Neural-network predictions for materials that may not exist (not simulated directly):

ML-r²SCAN gives a-Al2O3 with a crystalline Nb3TiC4 metal gate, with 2 interfacial O atoms per nm² (remark: a learned potential made the glass; this method failed a lab check) an effective work function of 4.84 eV. ML-r²SCAN gives Cu3W on amorphous HfSiO4 (remark: a learned potential made the glass; this method failed a lab check) an effective work function of 4.18 eV.